Estimated by a model fitted to DFT

compound, theory, remark, work of separation (WoS) [J/m^2]
TaGe2 (10-11) on FeRh (111), surrogate r²SCAN+rVV10, -, 3.61
PdAs2 (100) on V (100), surrogate r²SCAN+rVV10, -, 3.95
I4/mmm TaNi2(112) on P213 RuSi(110), surrogate r²SCAN+rVV10, this method failed a lab check: work of separation, 4.81
TbHg (100) on RuSe2 (100), surrogate r²SCAN+rVV10, this method failed a lab check: work of separation, 3.16
Pa (101) on Hf (0001), surrogate r²SCAN+rVV10, -, 3.59
YB12 (110) on IrO2 (100), surrogate r²SCAN+rVV10, -, 4.32
Co2MnSi (111) on NaLuS2 (0001), surrogate r²SCAN+rVV10, this method failed a lab check: work of separation, 1.01
Pt2Si (101) on SrO2 (001), surrogate r²SCAN+rVV10, this method failed a lab check: work of separation, 0.74
TiRe (111) on LaAsTe (001), surrogate r²SCAN+rVV10, this method failed a lab check: work of separation, 2.75
PtIn2 (110) on Rb2O (110), surrogate r²SCAN+rVV10, this method failed a lab check: work of separation, 1.31
R32 Ni3S2(21-31) on I41/amd Zr9S2(101), surrogate r²SCAN+rVV10, -, 3.03
YB2 (10-11) on Ag2BaSnS4 (001), surrogate r²SCAN+rVV10, this method failed a lab check: work of separation, 2.23